## La3Au2Si3 (Cmcm)
ML-r2SCAN results
cell volume per atom: 24.1 Å^3/atom